Values estimated by a neural network for possibly hypothetical materials

| Compound | Functional | Remark | Work of separation [J/m^2] |
|---|---|---|---|
| film of RuAl (110) on Pd-terminated delafossite-structured PdCoO2 (0001) | ML-r²SCAN+rVV10 | this method failed a lab check | 4.90 |
| film of AgMg (110) on Sr-terminated orthorhombic perovskite-structured SrHfO3 (010) | ML-r²SCAN+rVV10 | this method failed a lab check | 0.85 |
| film of Rh (001) on Mo-terminated CuAl2-structured Mo2B (001) | ML-r²SCAN+rVV10 | this method failed a lab check | 6.06 |
| Na(110) on MoC(10−11) (tungsten carbide structure) | ML-r²SCAN+rVV10 | this method failed a lab check | 1.22 |
| film of Be (0001) on La-terminated X1 oxyorthosilicate-structured La2SiO5 (010) | ML-r²SCAN+rVV10 | this method failed a lab check | 0.95 |
| film of Ni (111) on rock salt-structured ZrC (001) | ML-r²SCAN+rVV10 | this method failed a lab check | 3.15 |
| film of Rh (001) on cubic perovskite-structured SrMoO3 (110) | ML-r²SCAN+rVV10 | this method failed a lab check | 2.54 |
| Sb(0001) on NbSi2(11−21) (C40 structure) | ML-r²SCAN+rVV10 | this method failed a lab check | 1.10 |
| film of CuPd (110) on Ta-terminated TaN (10−12) (tungsten carbide type) | ML-r²SCAN+rVV10 | this method failed a lab check | 4.21 |
| La(111) on OsB2(110) (ruthenium diboride structure) | ML-r²SCAN+rVV10 | this method failed a lab check | 3.59 |
| Ru(0001) on Ta2C(0001) (anti-CdI2 structure) | ML-r²SCAN+rVV10 | this method failed a lab check | 6.15 |
| film of Pd (001) on rhombohedral MoB2-structured MoB2 (10−14) | ML-r²SCAN+rVV10 | this method failed a lab check | 4.07 |
| film of Pd (111) on rock salt-structured KCl (001) | ML-r²SCAN+rVV10 | this method failed a lab check | 0.56 |
| Mo(110) on Pt2Si(112) (ThH2 structure) | ML-r²SCAN+rVV10 | this method failed a lab check | 4.24 |
| film of Al3Sc (111) on Pb-terminated tetragonal perovskite-structured PbTiO3 (100) | ML-r²SCAN+rVV10 | this method failed a lab check | 0.82 |
| film of Ni (001) on ζ-Fe2N-structured V2C (111) | ML-r²SCAN+rVV10 | this method failed a lab check | 4.30 |